Rough figures, taken from calculations and perturbed at random

Within approximate r2SCAN, interstitial Ag diffusion in HfSiO4 [I41/amd] (zircon-type, charge +1) is found to have a kinetic barrier to long-range diffusion (along [0 0 1]) of 0.28 eV.

Within approximate HSE06, a complex of substitutional Be on the Ga sublattice and Li on the Ga site in wurtzite GaN is found to have a transition level below conduction band (-2/-3) of 1.77 eV.

Within approximate HSE06, H at an interstitial site paired with one Al atom in place of a host Ge atom at nearest-neighbour distance in quartz-type GeO2 (remark: the host may rearrange around Al_Ge–H_i(-2); at or just beyond a band edge in HSE06) is found to have an energy of the 0/-2 transition below the conduction band bottom of -0.06 eV.

Within approximate HSE06, the Ta_Hf substitutional defect immediately neighbouring Si occupying one Hf site in HfZrO4 [Pc] (an ordered alloy) is found to have a transition level above valence band (+1/-1) of 4.86 eV.

Within approximate r²SCAN, vanadium migration by the interstitial mechanism in Si [Fd-3m] (diamond-cubic, charge +2, unpaired electrons: 3) is found to have a migration barrier (in all three dimensions) of 1.07 eV.

Hf at a site normally held by Si and a single Zr atom replacing Si side by side in alpha-quartz SiO2 was studied in approximate HSE06, where its CBM-referenced depth of ε(+1/0) equals 7.02 eV.

A complex of P at a Te site and a missing Cd atom in zinc-blende CdTe was studied in approximate HSE06 (remark: the host may rearrange around P_Te–v_Cd(0); P_Te–v_Cd can rearrange into a lower defect), where its binding energy (positive if they attract) (between neutral defects) equals 0.8 eV.

Within approximate r2SCAN, interstitial Ti in the +2 charge state in Si3N4 [P63/m] (β-phase, unpaired electrons: 2) is found to have an energy barrier for diffusion (excluding formation) (along [0 0 1]) of 0.81 eV.